Surrogate-model predictions

## HfO2 [Pca21], B on Hf's site next to interstitial Be
ML-estimated hybrid DFT (HSE06) results
binding energy (positive if they attract) (B_Hf(-3) + Be_i(0) → B_Hf–Be_i(-3)): 1.88 eV